Output of a DFT surrogate for possibly hypothetical materials:

1. NbTaMo₂C₄ in #99: ML-DFT-r2SCAN bulk elastic modulus 330 GPa
2. crystalline Hf₃MoN₄ on amorphous ZrO₂, with 7 interfacial O atoms per nm²: ML-DFT-r2SCAN (remark: a learned potential made the glass) work of separation with slabs frozen at the interface geometry 5.20 J m-2
3. a-SiO₂/(Ti,Al)Ox/a-HfO₂ (Ti:Al = 75:25 in the interlayer): ML-DFT-r2SCAN (remark: a learned potential made the glass; this method failed a lab check; the HfO2 is largely crystalline) shift in threshold voltage 0.006 V
4. Sc3Hf2In3 in Immm: ML-DFT-r2SCAN Drude plasma frequency 2.72 eV
5. Hf₃Zr₇SiSn₇O₃₆ in #64, Sn on the Hf site: ML-r2SCAN with HSE06 band edges (remark: further charges may be stable) trap level Et − Ev (0/1-) 4.25 eV
6. Si with an amorphous Er₀.₆Si₀.₄O₁.₇ overlayer: ML-r2SCAN with hybrid band edges (remark: a learned potential made the glass; this method failed a lab check; 4f levels left out) electron barrier from the semiconductor into the insulator 2.05 eV
7. CrRh2N4 in C2/m: ML-DFT-PBEsol room-temperature resistivity 51 μΩ-cm
8. a-Zr₀.₈₇Si₀.₁₃O₀.₉₅₉N₀.₆₉₄: ML-r2SCAN+rVV10 (remark: a learned potential made the glass) Young's modulus E 147 GPa
9. Co2Si on Si(111), with segregated Be: ML-r2SCAN with HSE06 band edges (remark: this method failed a lab check) n-type Schottky barrier height 0.57 eV
10. Au₄AtCl₃ in #35: ML-r2SCAN+rVV10 effective hole mass 0.67 m_0
11. GeS₂ (germanium disulfide) in #22: ML-r2SCAN+D4 shear modulus 11.9 GPa
12. Gd₃GeON₃H₂ (110) in #36: ML-DFT-r2SCAN IP 4.30 eV